Output of a DFT surrogate for possibly hypothetical materials (not calculations):

Pb(111) deposited on Zr-ended CaZrO3(010) (orthorhombic perovskite structure)
functional: ML-r2SCAN+rVV10 with HSE06 band edges
electron Schottky barrier: 2.2 eV

Cr(110) on LiNbO3(11−20) (lithium niobate structure)
functional: ML-r2SCAN+rVV10 with HSE06 band edges
electron Schottky barrier: 0.7 eV

La(111) on LaInO3(100) (orthorhombic perovskite structure)
functional: ML-r2SCAN+rVV10 with HSE06 band edges
electron Schottky barrier: 0.6 eV

CuZn(110) deposited on HfGeO4(112) (scheelite structure)
functional: ML-r2SCAN+rVV10 with HSE06 band edges
electron Schottky barrier: 2.8 eV

Li(110) deposited on Sc2O3(110) (bixbyite structure)
functional: ML-r2SCAN+rVV10 with HSE06 band edges
electron Schottky barrier: 1.1 eV

Ce(111) on SiC(10−10) (4H structure)
functional: ML-r2SCAN+rVV10 with HSE06 band edges
electron Schottky barrier: 1.6 eV

CuPd(110) deposited on LaScO3(001) (orthorhombic perovskite structure)
functional: ML-r2SCAN+rVV10 with HSE06 band edges
electron Schottky barrier: 2.9 eV

Zr(0001) on Ta3N5(110) (pseudobrookite structure)
functional: ML-r2SCAN+rVV10 with HSE06 band edges
electron Schottky barrier: 0.2 eV